AlGa2Mn (space group P-1, no. 2) by ML-r2SCAN → transport spin polarization Pt 22 %
Zr2GeOs3 (space group P-4m2, no. 115) by ML-r2SCAN → Poisson ratio 0.339
GaLiSrO3 (space group Cmcm, no. 63) by ML-r2SCAN → electron density-of-states effective mass 0.42 m_0
Zn2Mg2TeSe2S (space group Cmcm, no. 63) by ML-r2SCAN and r2SCAN+rVV10 → birefringence Δn 0.079
Al4Cu3PS6 (space group R3, no. 146) by ML-r2SCAN and r2SCAN+rVV10 → real part of the refractive index 2.51
AlSbBr6 (space group C2/m, no. 12) by ML-r2SCAN+rVV10 → density 3.87 g/cm^3
V3Bi2Cs3O12 (space group C2/c, no. 15) by ML-r2SCAN+U → largest atom-resolved magnetic moment 0.76 μB
CuV2S6 (space group C2/m) by ML-r2SCAN+rVV10 → interband ε2 at 1.5 eV 10.4
Al2V7Ge3Mo7N4O14 (space group P63/mmc, no. 194) by ML-r2SCAN → Poisson ratio 0.272
PbGeF6 (space group C2/m, no. 12) by ML-r2SCAN → first moment of the normalized phonon density of states 280 cm^-1
Bi7As3 (space group R3m) by ML-r2SCAN+rVV10 → interband ε2 at 0.5 eV 80
KThNiAg2O6 (space group P21) by ML-r2SCAN+U → largest atom-resolved magnetic moment 1.50 μB
Nd3SbN (space group Imma, no. 74) by ML-r2SCAN → interband ε2 at 1 eV 25.0
NaCrSeF2 (space group P4/mmm, no. 123) by ML-r2SCAN → energy of the lowest-lying plasmon 2.4 eV
CdxMg1−xS (x = 0.75)–GaAs heterointerface (substrate: GaP(001)) by ML-HSE06+SOC → estimated Eg(Cd0.75Mg0.25S) 2.41 eV
ZnAl8Si (space group P-6m2, no. 187) by ML-r2SCAN → V/N 15.8 Å^3/atom